Cd15Zr5Mg9Sb3N7 (P4mm, #99) by ML-PBEsol → electron-phonon resistivity at 300 K 17.3 μΩ-cm
W3VSe5S3 (R3m, #160) by ML-r2SCAN → electron-phonon resistivity at 300 K 72 μΩ-cm
LaGe3 (P63/mmc) by ML-PBEsol+SOC → electron-phonon resistivity at 300 K 30.0 μΩ-cm
Sn7Pd3Dy6 (P-6, #174) by ML-r2SCAN → electron-phonon resistivity at 300 K 51 μΩ-cm
CoFe2Sr3Ge3 (P2/m, #10) by ML-r2SCAN → electron-phonon resistivity at 300 K 103 μΩ-cm
Hf2Sc3N4 (C2/m, #12) by ML-r2SCAN → electron-phonon resistivity at 300 K 33.3 μΩ-cm
InTeSe3 (Cccm) by ML-r2SCAN → electron-phonon resistivity at 300 K 82 μΩ-cm
InCo5Te12Pt2Au2 (F-43m, #216) by ML-r2SCAN → electron-phonon resistivity at 300 K 90 μΩ-cm
IrNiGaScDy (Fm-3m, #225) by ML-r2SCAN → electron-phonon resistivity at 300 K 40.5 μΩ-cm
Tb2Pd2Ga (P4/mbm) by ML-r2SCAN → electron-phonon resistivity at 300 K 40.6 μΩ-cm
BiGa3B (Pm-3m, #221) by ML-PBEsol+SOC → electron-phonon resistivity at 300 K 28.3 μΩ-cm
Pd5C3Bi (C2/c, #15) by ML-PBEsol → electron-phonon resistivity at 300 K 40.0 μΩ-cm